Estimated by a model fitted to DFT

| compound | method | remark | W$_{sep}$ [J m⁻²] |
|---|---|---|---|
| IrO$_2$ (101)/InGaN$_2$ (100) [wurtzite (11-20)] junction | surrogate r²SCAN+rVV10 | this method failed a lab check: work of separation | 2.31 |
| Na (100)/Ag (111) junction | surrogate r²SCAN+rVV10 | - | 1.03 |
| P63/mmc TiSe(10-10) on P-3m1 AgScSe2(10-14) | surrogate r²SCAN+rVV10 | this method failed a lab check: work of separation | 0.59 |
| CaTiO$_3$ (100) covered by Pb (001) | surrogate r²SCAN+rVV10 | this method failed a lab check: a work of adhesion's change between two substrates | 0.41 |
| Rh (110)/Nb$_3$B$_4$ (001) junction | surrogate r²SCAN+rVV10 | - | 5.31 |
| SrHg (110)/Sr$_2$ZnN$_2$ (001) junction | surrogate r²SCAN+rVV10 | this method failed a lab check: work of separation | 0.85 |
| SnSe$_2$ (0001)/NaF (100) junction | surrogate r²SCAN+rVV10 | - | 0.23 |
| Pm-3m Pd3Sn(110) on Pa-3 CuS2(100) | surrogate r²SCAN+rVV10 | - | 1.74 |
| monoclinic MoO$_2$ (010)/Ti$_3$Al (0001) junction | surrogate r²SCAN+rVV10 | - | 4.25 |
| Im-3m Li(110) on R-3m KLaS2(0001) | surrogate r²SCAN+rVV10 | this method failed a lab check: work of separation | 0.51 |
| Pm-3m PaIr3(111) on Pm-3m SrTl(111) | surrogate r²SCAN+rVV10 | - | 2.98 |
| SrTl (111)/Pt$_2$Ge (11$\bar{2}$1) junction | surrogate r²SCAN+rVV10 | - | 2.15 |
| CaZrO$_3$ (010)/SiSe$_2$ (110) junction | surrogate r²SCAN+rVV10 | - | 0.41 |
| CaO (100)/SnO$_2$ (100) junction | surrogate r²SCAN+rVV10 | - | 0.61 |
| CuS (0001)/Ca$_4$As$_2$O (001) junction | surrogate r²SCAN+rVV10 | this method failed a lab check: work of separation | 1.19 |
| Pd$_2$B (110)/V$_2$O$_5$ (001) junction | surrogate r²SCAN+rVV10 | this method failed a lab check: work of separation | 0.93 |
| SrAg$_5$ (0001)/MoB$_2$ (10$\bar{1}$1) junction | surrogate r²SCAN+rVV10 | - | 2.42 |
| N-terminated Ti$_3$AlN (111) covered by Cd (0001) | surrogate r²SCAN+rVV10 | this method has passed no lab check, and failed one on pairs that react | 1.5 |
| RbTmO$_2$ (10$\bar{1}$4)/CsBr (110) junction | surrogate r²SCAN+rVV10 | - | 0.36 |
| FeAl$_6$ (100)/Ni$_3$P (100) junction | surrogate r²SCAN+rVV10 | - | 3.31 |
| P4/nmm BiOCl(001) on I4/mcm SrS2(112) | surrogate r²SCAN+rVV10 | - | 0.44 |
| P42/mnm MoO2(100) on Pnma PtGe(001) | surrogate r²SCAN+rVV10 | - | 0.89 |
| ThRh$_3$ (111)/InF$_3$ (01$\bar{1}$2) junction | surrogate r²SCAN+rVV10 | this method failed a lab check: work of separation | 1.79 |
| PrPt$_2$ (110)/Zr$_2$InN (0001) junction | surrogate r²SCAN+rVV10 | - | 3.84 |
| TaN (10$\bar{1}$0) (P$\bar{6}$2m)/AgCl (100) junction | surrogate r²SCAN+rVV10 | this method failed a lab check: work of separation | 2 |
| Fm-3m HoTe(100) on Im-3 CoSb3(110) | surrogate r²SCAN+rVV10 | this method failed a lab check: work of separation | 1.39 |
| P63/mmc SrIn2P2(0001) on R-3m Ca2PI(0001) | surrogate r²SCAN+rVV10 | - | 0.56 |
| Nb (110)/OsP$_2$ (101) junction | surrogate r²SCAN+rVV10 | this method failed a lab check: work of separation | 4.39 |
| ScB$_2$ (10$\bar{1}$1) covered by Li (110) | surrogate r²SCAN+rVV10 | this method has passed no lab check, and failed one on pairs that react | 1.89 |
| ScSe (100)/Ga (100) junction | surrogate r²SCAN+rVV10 | - | 1.27 |
| MgB$_2$ (10$\bar{1}$0)/Sc$_2$C (01$\bar{1}$1) junction | surrogate r²SCAN+rVV10 | - | 6.1 |
| CsGeI$_3$ (11$\bar{2}$0)/Y$_3$Al$_5$O$_{12}$ (110) junction | surrogate r²SCAN+rVV10 | - | 0.52 |